# Neural-network predictions for real and hypothetical materials (not simulated directly)

interface of In0.25Ga0.75As0.75Sb0.25 with In0.4375Al0.1875Ga0.375As, (001) orientation, at the in-plane lattice constant of GaSb | ML-HSE06+SOC (remark: this method failed a lab check) | valence-band offset (first layer minus the second layer) 0.28 eV
interface of Si0.25Ge0.75 with Si0.3125Ge0.6875, (001) orientation, at the in-plane lattice constant of Si0.625Ge0.375 | ML-HSE06+SOC (remark: this method failed a lab check) | valence-band offset (first layer minus the second layer) 0.07 eV
interface of InP0.8125Sb0.1875 with In0.3125Al0.6875As0.125P0.875, (001) orientation, at the in-plane lattice constant of In0.25Ga0.75As | ML-HSE06+SOC (remark: this method failed a lab check) | valence-band offset (first layer minus the second layer) 0.79 eV
interface of GaAs0.4375P0.5625 with Al0.3125Ga0.6875As0.625Sb0.375, (001) orientation, at the in-plane lattice constant of InP | ML-HSE06+SOC (remark: this method failed a lab check) | valence-band offset (first layer minus the second layer) -0.14 eV
interface of In0.0625Ga0.9375Sb with InP0.75Sb0.25, (001) orientation, at the in-plane lattice constant of GaSb | ML-HSE06+SOC (remark: this method failed a lab check) | valence-band offset (first layer minus the second layer) 0.53 eV
In0.0625Ga0.9375As0.8125P0.1875/AlAs0.3125P0.625Sb0.0625 on InP(001) | ML-HSE06+SOC (remark: this method failed a lab check) | valence-band offset (first layer minus the second layer) 0.49 eV
interface of In0.3125Ga0.6875As0.375Sb0.625 with In0.5Al0.5Sb, (001) orientation, at the in-plane lattice constant of InAs0.75Sb0.25 | ML-HSE06+SOC (remark: this method failed a lab check) | valence-band offset (first layer minus the second layer) 0.07 eV
interface of In0.75Al0.25As with In0.0625Ga0.9375As0.3125Sb0.6875, (001) orientation, at the in-plane lattice constant of GaAs | ML-HSE06+SOC (remark: this method failed a lab check) | valence-band offset (first layer minus the second layer) -0.76 eV
interface of In0.5625Ga0.4375As0.75Sb0.25 with In0.125Al0.125Ga0.75Sb, (001) orientation, at the in-plane lattice constant of In0.125Al0.875Sb | ML-HSE06+SOC (remark: this method failed a lab check) | valence-band offset (first layer minus the second layer) -0.17 eV
interface of GaAs0.8125P0.1875 with aluminum antimonide, (001) orientation, at the in-plane lattice constant of InAs | ML-HSE06+SOC (remark: this method failed a lab check) | valence-band offset (first layer minus the second layer) 0.10 eV
interface of In0.9375Ga0.0625As with In0.8125Ga0.1875P0.5Sb0.5, (110) orientation, at the in-plane lattice constant of InP | ML-HSE06+SOC (remark: this method failed a lab check) | valence-band offset (first layer minus the second layer) -0.30 eV
Al0.3125Ga0.6875As0.6875P0.3125/In0.5Al0.5P on GaAs(110) | ML-HSE06+SOC (remark: this method failed a lab check) | valence-band offset (first layer minus the second layer) 0.47 eV